Output of a DFT surrogate for materials that may not exist (not simulated directly)

When Bi vacancy in Bi2TiO5 [Pnma] is calculated with ML-HSE (remark: further charges may be stable), the acceptor ionization energy (0/-) is 0.86 eV.
We ran ML-DD-RSH-CAM on Se(K) in KLiZnSe2 [I-4m2] (remark: further charges may be stable) and found that its acceptor ionization energy (0/-) is 1.66 eV.
When Cr on B's site in Si2B2O7 [Pmn21] is calculated with ML-HSE (remark: further charges may be stable), the acceptor ionization energy (0/-) is 5.41 eV.
When Va(Na) in NaH4F5 [P-1] is calculated with ML-HSE (remark: further charges may be stable), the acceptor ionization energy (0/-) is 2.00 eV.
When In(Zn) in Rb2ZnH4 [Pnma] is calculated with ML-HSE (remark: further charges may be stable), the acceptor ionization energy (0/-) is 3.92 eV.
When N(S) in AgMg2AlS4 [I-42m] is calculated with ML-DD-RSH-CAM (remark: further charges may be stable), the acceptor ionization energy (0/-) is 1.66 eV.
When N(O) in MgSc6SiO12 [R-3] is calculated with ML-HSE (remark: further charges may be stable), the acceptor ionization energy (0/-) is 2.14 eV.
When Cr on Sc's site in Sc2MoO6 [P42/mnm] is calculated with ML-r2SCAN with HSE06 band edges (remark: further charges may be stable), the acceptor ionization energy (0/-) is 2.85 eV.